Estimated by a model fitted to DFT

| formula | theory | remark | work of separation [J/m²] |
|---|---|---|---|
| Pmmn Cu3Ge(001) on I41/amd Sn(100) | estimated r²SCAN+rVV10 | - | 1.6 |
| Hf(10-11) [P6_3/mmc]/Tm2O2S(0001) [P-3m1] | estimated r²SCAN+rVV10 | this method failed a lab check: work of separation | 2.8 |
| TiSe(10-10) [P6_3/mmc]/NbSi2(0001) [P6_222] | estimated r²SCAN+rVV10 | - | 2 |
| Si(100) [Fd-3m]/Ge(110) [Fd-3m] | estimated r²SCAN+rVV10 | - | 2.3 |
| CuS(0001) [P6_3/mmc]/Hf5Si3(0001) [P6_3/mcm] | estimated r²SCAN+rVV10 | - | 4.2 |
| Fm-3m Cu(111) on Fddd TiSi2(111) | estimated r²SCAN+rVV10 | - | 2.6 |
| Pd7Se4(110) [P2_12_12]/ZrPtGe(001) [Pnma] | estimated r²SCAN+rVV10 | - | 2.8 |
| LaZn5(10-10) [P6/mmm]/Sr2ZnN2(110) [I4/mmm] | estimated r²SCAN+rVV10 | this method failed a lab check: work of separation | 1.5 |
| Fe(100) [Im-3m]/Co2MnSi(110) [Fm-3m] | estimated r²SCAN+rVV10 | - | 4.4 |
| W(110) [Im-3m]/MgH2(101) [P4_2/mnm] | estimated r²SCAN+rVV10 | this method failed a lab check: work of separation | 2.5 |
| ZnRh2O4(111) [Fd-3m]/AlP(110) [F-43m] | estimated r²SCAN+rVV10 | - | 2.1 |
| P-31c Ti3O(0001) on Pm-3m YZn(110) | estimated r²SCAN+rVV10 | - | 3.1 |
| Pb(001) on Si-ended RuSi(111) (caesium chloride structure) | estimated r²SCAN+rVV10 | this method has passed no lab check, and failed one on pairs that react | 1.4 |
| VN(100) [Fm-3m]/Li2Se(111) [Fm-3m] | estimated r²SCAN+rVV10 | this method failed a lab check: work of separation | 0.5 |
| Fm-3m HfC(100) on Pnma Ca2SiO4(100) | estimated r²SCAN+rVV10 | this method failed a lab check: work of separation | 1 |
| TiSb2(112) [I4/mcm]/MoN(11-20) [P6_3mc] | estimated r²SCAN+rVV10 | - | 2.5 |